ML estimates for real and hypothetical materials

According to ML-r2SCAN, RaGd2O4 [Fd-3m] (remark: without LO-TO splitting) has a highest phonon wavenumber at q = 0 (without LO–TO splitting) of 545 1/cm.
According to ML-r2SCAN, calcium pernitride (CaN2) [I4/mmm] (remark: without LO-TO splitting) has a highest phonon wavenumber at q = 0 (without LO–TO splitting) of 1625 1/cm.